the ordered ZnSn0.5Si0.5N2 (010) surface (Pmn21) (from the bulk band edges) was studied in ML-r2SCAN, where its ionization potential (IP) equals 5.6 eV.

Within ML-r2SCAN+U, Ge2V3O10 (Pmn21) (remark: without LO-TO splitting) is found to have an ω_max(Γ) of 847 cm⁻¹.